Fm-3m BaSe(100) on Pnnm OsP2(101)
functional: ML-r²SCAN+rVV10 with HSE06 band edges
valence offset (film less substrate): -1.0 eV